Neural-network predictions for possibly hypothetical materials

[ML-HSE06 on a learned potential's paths] MgGe2O5 [Cmcm], Mg migration by the interstitial mechanism, charge: 2, path: the easiest: barrier height for migration = 0.9 eV
[ML-r2SCAN on a learned potential's paths] MoRh3 [No. 139], Rh vacancy migration, path: the easiest: barrier height for migration = 2.0 eV
[ML-r2SCAN on a learned potential's paths] Hf6N [No. 121], migration of the N interstitial, path: the easiest: barrier height for migration = 1.7 eV
[ML-r2SCAN on a learned potential's paths] CaZnSn [No. 194], migration of the Ca interstitial, path: the easiest: barrier height for migration = 0.8 eV